Rough figures, taken from calculations and perturbed at random

monoclinic HfO2, Ca substituting for Hf directly beside the In_Hf substitutional defect / approximate HSE06 / binding energy (positive if they attract) (Fermi level at the conduction band's bottom): -0.76 eV